Estimates for ideal, clean interfaces

1. body-centered tetragonal In(001) on a hexagonal Hf5Si3(0001) substrate: ML-estimated r2SCAN+rVV10 separation work 2.5 J/m²
2. tetragonal V8N(110) on a tetragonal Nd2O2Te(103) substrate: ML-estimated r2SCAN+rVV10 (remark: this method failed a lab check: work of separation) separation work 2 J/m²
3. monoclinic TiO(201) on a hexagonal LaCu2(10-11) substrate: ML-estimated r2SCAN+rVV10 separation work 2 J/m²
4. tetragonal CoPt(001) on a hexagonal LiPd(10-11) substrate: ML-estimated r2SCAN+rVV10 separation work 3.4 J/m²
5. tetragonal Zr5Te4(100) on a cubic LuMg(110) substrate: ML-estimated r2SCAN+rVV10 separation work 1.4 J/m²
6. Mg(0001) bonded to ZnF2(100): ML-estimated r2SCAN+rVV10 (remark: this method has passed no lab check, and failed one on pairs that react) ideal work of separation (W_sep) 1.3 J/m²
7. P4/mmm CoPt(100) on P-3m1 CaCd2As2(0001): ML-estimated r2SCAN+rVV10 (remark: this method failed a lab check: work of separation) separation work 2.3 J/m²
8. bcc V(100) on a rhombohedral InSe(0001) substrate: ML-estimated r2SCAN+rVV10 (remark: this method failed a lab check: work of separation) separation work 1.8 J/m²
9. orthorhombic Ta5B6(010) on a hexagonal GaN(10-10) substrate: ML-estimated r2SCAN+rVV10 (remark: this method failed a lab check: work of separation) separation work 2.5 J/m²
10. bcc Na(110) on a hexagonal Zr(0001) substrate: ML-estimated r2SCAN+rVV10 separation work 1.3 J/m²
11. Pnnm Bi2O2S(021) on P-3m1 Nd2O2Se(0001): ML-estimated r2SCAN+rVV10 separation work 0.8 J/m²
12. orthorhombic ScAlN2(110) [wurtzite (10-10)] on an orthorhombic MgSiN2(100) substrate: ML-estimated r2SCAN+rVV10 separation work 4.1 J/m²